# Properties predicted by machine learning for real and hypothetical materials

At the ML-r²SCAN level, HgSiO₃ (P2₁/c, no. 14) (T = 300 K) shows a frequency below which heat is carried (90%) of 359 cm-1.
At the ML-r²SCAN level, KClO₄ (F-43m, no. 216) (T = 300 K) shows a frequency below which heat is carried (90%) of 126 cm-1.
According to ML-r²SCAN, Ca₂Ga₉AgO₁₆ (R3c, no. 161) (T = 300 K) has a frequency below which heat is carried (90%) of 249 cm-1.
According to ML-r2SCAN+rVV10, Rb₂ZrSe₃ (Cmcm, no. 63) (T = 300 K) has a frequency below which heat is carried (90%) of 241 cm-1.
According to ML-r2SCAN+rVV10, Ca2OI2 (Ibam) (at 300 K) has a frequency below which heat is carried (90%) of 282 cm-1.
At the ML-r²SCAN level, Li4Sr3Ge2N6 (C2/m) (at 300 K) shows a frequency below which heat is carried (90%) of 315 cm-1.
According to ML-r²SCAN, ZnAlAsSe (R3m) (at 300 K) has a frequency below which heat is carried (90%) of 119 cm-1.
According to ML-r2SCAN+U, InTiO₃ (Cmc2₁, no. 36) (T = 300 K) has a frequency below which heat is carried (90%) of 228 cm-1.
At the ML-r²SCAN level, SrUO₄ (Cmmm, no. 65) (T = 300 K) shows a frequency below which heat is carried (90%) of 293 cm-1.
According to ML-r²SCAN, Mg₂CaP₂ (C2/m, no. 12) (T = 300 K) has a frequency below which heat is carried (90%) of 210 cm-1.
At the ML-r2SCAN+rVV10 level, ScBiTe₃ (P2₁/m, no. 11) (T = 300 K) shows a frequency below which heat is carried (90%) of 71 cm-1.
At the ML-r²SCAN level, SrLaAgSe₂Te (Cmcm, no. 63) (T = 300 K) shows a frequency below which heat is carried (90%) of 100 cm-1.
According to ML-r²SCAN, Mg₂LaAgF₈ (Cc, no. 9) (T = 300 K) has a frequency below which heat is carried (90%) of 264 cm-1.
At the ML-r2SCAN+U+rVV10 level, Bi₂Mn₂O₇ (Fd-3m, no. 227) (T = 300 K) shows a frequency below which heat is carried (90%) of 344 cm-1.
According to ML-r2SCAN+rVV10, Cs₂TeSe₂ (R-3, no. 148) (T = 300 K) has a frequency below which heat is carried (90%) of 55 cm-1.
At the ML-r2SCAN+rVV10 level, Na₃Er₂ScTe₄O₂ (P-42₁m, no. 113) (T = 300 K) shows a frequency below which heat is carried (90%) of 193 cm-1.